Machine-learning estimates, not calculations

formula; theory; remark; ideal work of separation [J/m^2]
rock-salt NbN(100)/Y6WO12(01-12) interface; surrogate r2SCAN+rVV10; this method failed a lab check: work of separation; 1.71
Pnma TiB(210) on Fm-3m TaC(100); surrogate r2SCAN+rVV10; -; 3.79